formula, symmetry, method, static dielectric constant
Ba2LuZrHO5, Cm, ML-r2SCAN, 26
KLiThH6Ir, P-3m1, ML-HSEsol, 12
Sr2PrSbS6, P21/c, ML-r2SCAN, 20
Sr2SbF, Cmcm, ML-r2SCAN and HSE06, 15
Rb2Se, Fm-3m, ML-r2SCAN and r2SCAN+rVV10, 5.4
Zn8TeS7, F-43m, ML-r2SCAN, 9
CsAgCO3, Ibca, ML-r2SCAN, 6.4
B4H8C8Cl2O3F4, P-1, ML-r2SCAN, 3.6
CuAlVF6, P1, ML-r2SCAN+U and HSE06, 5.7
Ba2HfAlReP5N5, P-1, ML-r2SCAN, 16
ScCu2WO5, P1, ML-r2SCAN and r2SCAN+rVV10, 21
SrCa3Si2O8, P21, ML-r2SCAN+U and PBEsol+U, 14
MgSc2ZrO6, P21, ML-r2SCAN, 20
Gd3BiTa12O36, Cm, ML-r2SCAN, 44
LiAgAu2Ti2O6, Ama2, ML-r2SCAN and HSE06, 20
trigonal ZrMo2O8, P-31c, ML-r2SCAN+rVV10 and HSE06, 13
CoMgTiO4F, C2/c, ML-r2SCAN, 20
Mn9Si2Ni6O28, P1, ML-r2SCAN+U and HSE06, 11
Ra7Ba25O32, P-6m2, ML-r2SCANh, 30
Al2SnTe, P-1, ML-r2SCAN and r2SCAN+rVV10, 14
La2Hf2O5Se2, P-1, ML-r2SCAN, 17
KOsOCl4, C2/m, ML-r2SCAN, 12
La2Cu2O5, C2/c, ML-r2SCAN and HSE06, 19
HoScO3, R-3c, ML-HSE06, 33
Ta2NiO4Se2, Pm-3, ML-r2SCAN, 32
Eu4Sr3O9, Cm, ML-r2SCAN0, 17
Ca2Bi2O5, Ima2, ML-r2SCAN, 23
Ag2PbGeSe4, Ama2, ML-r2SCAN, 29
Sr4PdO6, R-3c, ML-r2SCAN, 15
BaLa2ZnO5, Pnma, "ML-r2SCAN+U, with PBEsol+U's ε∞", 28
K2CeVIn2Te4, I-42d, ML-r2SCAN+rVV10, 20
Ni3Mo4O15, P-1, ML-r2SCAN+U and HSE06, 10